Neural-network predictions for known or invented materials

ML-r2SCAN+rVV10 run on AgSrAsS3 in P2_13 finished: isotope-pure κph at room temperature, averaged over directions (BTE, r2SCAN) = 0.41 W/m·K